Crystal; Theory; Remark; E [GPa]
amorphous Si₃₂.₄Ba₈.₆O₃₀.₁N₂₈.₉; ML-r²SCAN+rVV10; a learned potential made the glass; 101
amorphous Si₃₆.₇B₂.₃O₂₉.₃N₃₁.₇; ML-r²SCAN+rVV10; a learned potential made the glass; 161